Estimates for ideal, clean interfaces

We ran estimated r2SCAN+rVV10 on P-6m2 MoC(10-10) on Fm-3m Ac(111) and found that its work of separation W_sep is 3.4 J m-2.
We ran estimated r2SCAN+rVV10 on P63/mcm Ta5N6(0001) on Fm-3m RbCl(110) (remark: this method failed a lab check: work of separation) and found that its work of separation W_sep is 0.9 J m-2.